Estimates for ideal, clean interfaces

When a rhombohedral La₄Ti₃O₁₂(011̄2)/rhombohedral InSe(0001) junction is calculated with ML-r2SCAN+rVV10, the work of separation is 0.35 J m-2.

We ran ML-r2SCAN+rVV10 on a cubic Mo(100)/orthorhombic Ba₂ZnAs₂(010) junction (remark: this method failed a lab check: work of separation) and found that its work of separation is 1.46 J m-2.

When a hexagonal Zr(101̄0)/tetragonal MnPt(001) junction is calculated with ML-r2SCAN+rVV10, the work of separation is 4.1 J m-2.

When a monoclinic TaAs₂(101̄)/orthorhombic CaBr₂(010) junction is calculated with ML-r2SCAN+rVV10 (remark: this method failed a lab check: work of separation), the work of separation is 0.39 J m-2.

We ran ML-r2SCAN+rVV10 on a cubic NiSi₂(111)/orthorhombic ThS₂(001) junction (remark: this method failed a lab check: work of separation) and found that its work of separation is 1.05 J m-2.

We ran ML-r2SCAN+rVV10 on a cubic Ge(110)/tetragonal LaOF(100) junction and found that its work of separation is 1.27 J m-2.

When a cubic ZrW₂(110)/cubic MgAu(100) junction is calculated with ML-r2SCAN+rVV10, the work of separation is 3.49 J m-2.

When a cubic TiIr₃(100)/cubic ScPdSb(110) junction is calculated with ML-r2SCAN+rVV10 (remark: this method failed a lab check: work of separation), the work of separation is 3.45 J m-2.